interface between Cr(110) and WSi2(101) by ML-r2SCAN+rVV10 (remark: this method failed a lab check) => interfacial cleavage energy 4.17 J/m2
amorphous In0.65Al0.18Hf0.17O1.585 by ML-r2SCAN+rVV10 (remark: a learned potential made the glass) => E 118 GPa
Ti3TaIn2 [P4/mmm], (101) surface by ML-DFT (r2SCAN) => Ead of N using r²SCAN -2.93 eV
orthorhombic BaNd2S4 [#62] by ML-DFT (r2SCAN) => electronic contribution to the dielectric constant from r2SCAN 5.64
CsCu2F4 [I41/a] by ML-DFT (r2SCAN) => compression modulus 41.1 GPa
trigonal Bi4As2Se3 [#164], Mg_Bi center by an ML model of the study of a defect (r2SCAN+rVV10, against HSE06's band edges) (remark: further charges may be stable) => mid-gap defect formation energy in the most favourable chemical-potential limit 0.75 eV
tetragonal Be4ZnSe5 [#119] by ML-DFT (r2SCAN) => G 48.7 GPa
triclinic ZrSnOs3W [#2] by ML-DFT (LDA) => estimated energy band gap 0.00 eV
amorphous SiO2/HfO2 stack with an oxide layer whose cations are 75% boron and 25% actinium by ML-DFT (r2SCAN) (remark: a learned potential made the glass; this method failed a lab check; the HfO2 is largely crystalline) => Vth change -0.379 V
Hg0.5625Cd0.4375Se/In0.4375Ga0.5625Sb on GaSb(001) by ML-HSE06 + SOC (remark: this method failed a lab check) => Ev(Hg0.5625Cd0.4375Se) - Ev(In0.4375Ga0.5625Sb) -1.05 eV
Sr5Cr3O12Cl [P63/m] by ML-DFT (r2SCAN) => low-frequency dielectric constant 11.3
orthorhombic Y4AgS2 [#63], (010) facet by ML-DFT (r2SCAN) => surface energy per unit area 1.03 J/m2